Estimates, from a fitted model

# ML-estimated volume modulus [GPa]
HoSF7: 22.4
K₇O: 5.2
KBi₁₂Ru₄: 63
Ti₀.₈Ta₀.₂O₀.₉₆: 212
Zn₀.₇₂Fe₀.₂₈Se: 58
Pb₃SrNb₂O₉: 69
CsIn₃Te₅: 15.2
LaRuAl4: 95
AuSb₂P: 62
Mn₂.₈₂Fe₀.₁₈O₄: 161
SrYb₂Y₂O₇: 137
V2CoMn5 [Cmcm]: 135
KNaMoSe₃: 21.1
Na₃SrO: 18.7
Ti(WO4)2: 79
ZnTePbO₆: 142